Machine-learning estimates, not calculations

estimated r2SCAN+rVV10 gives the orthorhombic Zr3AlN(001)/fluorite-type nickel disilicide (111) interface a work of separation of 2.87 J/m².